palladium zinc arsenide Pd8ZnAs2 (space group #8) by ML-r2SCAN → formation energy -0.4 eV/atom
GaAsSb (Sb fraction 0.6875)/GaAs heterostructure, strained to GaAs (001) by ML-HSE06 with spin–orbit coupling (remark: this method failed a lab check) → conduction band discontinuity ΔE_c (positive if higher in GaAs) -0.2 eV
a-Si0.7Al0.21Ca0.09O1.34N0.31 by ML-r2SCAN (remark: a learned potential made the glass) → ε(0) 6.3
Cd2CuO8Pa2 (space group #2) by ML-r2SCAN → electron effective mass 13 mₑ
La-Rh-Sn compound LaRh2Sn3 (space group #186), (10-11)-oriented surface by ML-RPBE → H adsorption energy (RPBE) -0.2 eV
Mg-Zn-Al compound Mg2ZnAl3 (space group #194), (10-10)-oriented surface by ML-r2SCAN → work function 3.9 eV
gallium orthovanadate (space group #141) by ML-HSE06 → ε_inf 4.3
Zr-Tl compound Zr4Tl5 (space group #87), (001)-oriented surface by ML-RPBE → H adsorption energy (RPBE) -0.2 eV
aluminum containing dissolved yttrium at 900 kelvin by ML-r2SCAN → free energy of grain boundary segregation -0.9 eV
Ti-Pd-Cu compound Ti2PdCu3 (space group #15) by ML-r2SCAN → formation energy -0.2 eV/atom
AgCGe6Hf6 (space group #10) by ML-r2SCAN → G 73 GPa
amorphous Si57Al43 oxynitride with 72% N by ML-r2SCAN+rVV10 (remark: a learned potential made the glass) → E 213 GPa
zirconium cadmium manganese oxide Zr2CdMnO6 (space group #14) by ML-HSE06 → predicted E_gap 3.5 eV
Na(110) on top of tetragonal zirconia-structured ZrO2(001) by ML-r2SCAN+rVV10 with HSE06 band edges → n-type Schottky barrier height 0.6 eV
ordered Cd0.875Zn0.125S (space group #216), interstitial sulfur (S_{i}) diffusion, path: the easiest by ML-HSE06 on a learned potential's paths → migration barrier E_m 0.6 eV
Ir-Ta-Al compound Ir2TaAl (space group #225), (110)-oriented surface by an ML model of the study of adsorption in HSE06+D4 (starting from r2SCAN's structures) → energy of adsorption of CO from the D4-corrected HSE06 hybrid functional -2.2 eV
Al5As3Se3 (space group #25), (111)-oriented surface by an ML model of the study of adsorption in HSE06+D4 (starting from r2SCAN's structures) → sulfur adsorption energy E_ads at the HSE06-D4 level -0.8 eV
SrGe2Bi5S (space group P3), (11-20) surface by ML-r2SCAN+rVV10 → surface formation energy 0.5 J m-2
KMn2Al2SbSi2O12 (space group C2) by ML-r2SCAN+U → formation energy -2.7 eV/atom
ClGe13H15Sb7 (space group #1) by ML-r2SCAN+rVV10 → predicted E_gap 0.5 eV
InSiTe3(0001) [P-31m]/CuAlS2(110) [I-42d] heterojunction by ML-r2SCAN+rVV10 with HSE06 band edges → valence band discontinuity ΔE_v (positive if higher in InSiTe3) 0.5 eV
Hf-Zn-In compound Hf6ZnIn2 (space group #189) by ML-r2SCAN → K_0 114 GPa
La-Sc-Mg compound LaSc6Mg (space group #187) by ML-r2SCAN → plasma energy 1.8 eV
cerium actinium oxide Ce2Ac2O7 (space group #227), (110)-oriented surface by ML-r2SCAN → IP 4.7 eV